Estimated by a model fitted to DFT

## P-43m Cu3NbS4(100) on Pnnm FeP2(101)
estimated r²SCAN+rVV10 results
ideal work of separation (W$_{sep}$): 1.15 J/m²

## Pd(001) on top of HfSiO$_4$(100)
estimated r²SCAN+rVV10 results
remark: this method failed a lab check: a work of adhesion's change between two substrates
separation work: 1.08 J/m²

## Pbam Y4C5(010) on F-43m TbNiSb(110)
estimated r²SCAN+rVV10 results
remark: this method failed a lab check: work of separation
ideal work of separation (W$_{sep}$): 2.33 J/m²

## TiAl(101) on Sc2Si2O7(110) (thortveitite structure)
estimated r²SCAN+rVV10 results
remark: this method failed a lab check: a work of adhesion's change between two substrates
separation work: 1.31 J/m²

## Pm-3m ScRh$_3$(100) with a Pm-3m PrCd(110) overlayer
estimated r²SCAN+rVV10 results
ideal work of separation (W$_{sep}$): 3.91 J/m²

## Pm-3m KMgH$_3$(110) with an I4$_1$md NbP(001) overlayer
estimated r²SCAN+rVV10 results
remark: this method failed a lab check: work of separation
ideal work of separation (W$_{sep}$): 2.17 J/m²

## Fm-3m Fe3Al(100) on Pm-3m SrZrO3(100)
estimated r²SCAN+rVV10 results
remark: this method failed a lab check: work of separation
ideal work of separation (W$_{sep}$): 2.27 J/m²

## V(110) on top of Nb-ended NbB$_2$(0001)
estimated r²SCAN+rVV10 results
remark: this method has passed no lab check, and failed one on pairs that react
separation work: 5.35 J/m²

## C2/m SrBi$_2$O$_4$(100) with a Pm-3m NdHg(110) overlayer
estimated r²SCAN+rVV10 results
remark: this method failed a lab check: work of separation
ideal work of separation (W$_{sep}$): 1.02 J/m²

## P4/nmm BaZrN$_2$(001) with a Pnma PdGe(011) overlayer
estimated r²SCAN+rVV10 results
remark: this method failed a lab check: work of separation
ideal work of separation (W$_{sep}$): 0.98 J/m²

## P6/mmm YSi$_2$(11-20) with a Cmcm ZrSi$_2$(021) overlayer
estimated r²SCAN+rVV10 results
ideal work of separation (W$_{sep}$): 1.69 J/m²

## Ibam Ba$_2$ZnAs$_2$(010) with a Pm-3n Cr$_3$Si(110) overlayer
estimated r²SCAN+rVV10 results
remark: this method failed a lab check: work of separation
ideal work of separation (W$_{sep}$): 1.73 J/m²